Estimates, from a fitted model

For each compound: ML-estimated hardness [HV]; ML-estimated characteristic Debye temperature [K]; ML-estimated formation enthalpy [eV/atom]; ML-estimated heat conductivity [W/mK]
Sm2Sn2S7 | 330 290 -1.4 1.01
YMo12 | 573 410 0.01 56
Zn11C1.97N0.03 | 381 300 0.11 13.4
ZrNbRh | 571 290 -0.52 15.0
S0.08V0.92P4 | 679 490 -0.39 8.1
Ti0.94Ta0.06C | 3087 870 -1.0 37.2
Nb2CN | 1629 650 -1.0 53
Pb3CuAl5 | 305 230 -0.02 21.6
Ga2SSb | 315 250 -0.53 5.7
Ba3Ge2O2 | 308 230 -1.9 1.24
SrSiMn3 | 547 340 -0.27 3.03
CrGaO4 | 794 460 -1.9 4.47
AsTePd | 516 240 -0.36 16.0
V5Al2N (I4/mcm, #140) | 800 510 -0.58 6.3
MoCu2O4 | 362 270 -1.3 1.43
Zn2TeI2O3 | 225 180 -1.2 1.34